Estimated by a model fitted to DFT

sinoite (Si2N2O), chlorine substituting for oxygen paired with an oxygen vacancy by estimated HSE06 (remark: shallow levels aren't counted) => transition level (+1/+3) below E_c 5.84 eV